Approximate values from a learned model for materials that may not exist (not calculations):

Calculations on a Mg-on-vanadium antisite defect in MgV₂S₆ [C2/m] with ML-hybrid DFT (HSE06) (remark: further charges may be stable) yield a (1−/0) level relative to the valence band maximum of 0.44 eV.
With ML-HSE06 + spin-orbit coupling, we obtain for InAs/In0.875Ga0.125P on GaAs(110) (remark: this method failed a lab check) a CBO (second layer relative to the first layer) of 0.53 eV.